Machine-learning estimates, not calculations

1. B1 MgO, Na_Mg substitutional defect immediately neighbouring S at a site normally held by O: ML-HSE06 binding energy (positive if they attract) (between neutral defects) 1.09 eV
2. fluorite CeO2, interstitial C next to interstitial C: ML-predicted HSE06 binding energy (positive if they attract) (between neutral defects) 2.59 eV
3. crystalline InGaZnO4, with Ga and Zn ordered in rows, W on the In sublattice as a nearest neighbour of an extra Li atom between lattice sites: surrogate HSE06 binding energy of the +4 complex -0.85 eV
4. 4H-SiC [P63mc], F_C-In_Si complex: ML-predicted HSE06 neutral-state association energy 4.26 eV